README: all listed values are machine-learned estimates of what the stated method would give and should not be cited as calculations or measurements. Some random noise has been added.

If you need the binding energy (positive if they attract) (between neutral defects) for a Cu-for-Si substitution adjacent to a Sn-for-Si substitution (Cu_Si–Sn_Si) in zinc-blende SiGe (ordered alloy phase), surrogate HSE06 gives about 0.1 eV.
With the surrogate r²SCAN functional, the relaxed separation work (lower of the values for leaving the impurity on the film or on the substrate) for the interface between Nb(110) and MoO₂(010) containing 1/2 ML of F (remark: not checked against measurements) works out to about 1.2 J m⁻².
The value we adopt for the surrogate HSE06 binding energy of the complex for neutral pair from neutral constituents (energy cost of separating the pair) of the complex formed by a substitutional gallium impurity and a substitutional zinc impurity in diamond-cubic Ge (No. 227) is about 0.3 eV.
Surrogate r2SCAN+rVV10 | Ru(0001) deposited over 11.5 Cl atoms per square nanometre on Ti-ended PbTiO₃(100) (remark: this method failed a lab check: a work of adhesion's change between two substrates) | relaxed work of separation (cost per unit area of detaching the film, with the impurity on the more favourable face) | about 0.5 J m⁻²
Surrogate HSE06 puts the binding energy (positive if they attract) (between neutral defects) for P incorporated on the Ge sublattice complexed with C incorporated on the Ge sublattice (PGe–CGe) in zincblende SiGe (ordered alloy) at 0.8 eV.
If you need the bulk-to-interface transfer energy (dopant energy at the best interface site minus that in the semiconductor) for the FeGe (FeSi type)/Ge(001) heterointerface hosting the Cl_i defect (remark: an idealized interface), surrogate r²SCAN gives about -3.34 eV.
The table lists the surrogate HSE06 defect binding energy (pair and separate parts all uncharged, positive means bound) for the nearest-neighbour configuration of an added Ti atom on top of the layer and N at a site normally held by S in 1L MoS₂ as 3.4 eV.
Question: For 1L MoS₂ with one B atom adsorbed on the sheet sitting right next to an added W atom on top of the layer, what is the binding energy (cost of moving the two defects far apart, all species neutral) in surrogate HSE06? Answer: about 1.86 eV.
This section concerns Ta₂Si(112) coated with Au(111), with an amount of Cr equivalent to 1.00 ML at the boundary (remark: not checked against measurements), whose work of separation after relaxation in surrogate r²SCAN is 3.21 J m⁻².
In this work, the association energy (neutral defects, positive means attraction) for a complex of substitutional S and interstitial Cr in diamond cubic silicon at the surrogate HSE06 level is about 0.6 eV.
Result for an interface holding 3.0e14 atoms/cm² of H between Pt₃Sn(111) and MgF₂(101) (remark: this method failed a lab check: a work of adhesion's change between two substrates), surrogate r2SCAN+rVV10 level, relaxed adhesion energy (work per area to split the interface, minimized over which surface keeps the impurity): about 0.6 J m⁻².
For P on O's site next to interstitial Nb in α-quartz SiO2 (P3221), the pairing energy (neutral defects, positive means attraction) expected from surrogate HSE06 is 5.4 eV.
The relaxed separation work for an overlayer of Ni(001) on β-gallia-structured Ga₂O₃(010) with C at an areal density of 6.5 nm^-2 at the buried interface (remark: this method failed a lab check: a work of adhesion's change between two substrates), according to surrogate r2SCAN+rVV10, is 1.61 J m⁻².
As for the Mo(110)/La₂SiO₅(100) junction incorporating B at 7.6 atoms per nm² (remark: this method failed a lab check: a work of adhesion's change between two substrates), the relaxed work of separation (impurity left on the energetically preferred surface) with surrogate r2SCAN+rVV10 comes out at 1.30 J m⁻².
Our surrogate HSE06 estimate of the total binding energy for a dopant-vacancy complex of composition InAs3V in diamond cubic Si (Fd-3m, #227) (remark: all defects neutral) is about 6.68 eV.
Going by surrogate HSE06, the binding energy (positive if they attract) (between neutral defects) for the (B_N–F_O) defect complex in sinoite (disilicon dinitride oxide) should be 4.36 eV.
Based on surrogate r²SCAN, the relaxed separation work (lower of the values for leaving the impurity on the film or on the substrate) for NiAl(110)/N-ended ε-TaN-structured TaN(112̄1) with Al impurities at 8.6e14 cm⁻² between film and substrate (remark: not checked against measurements) is estimated at 2.2 J m⁻².
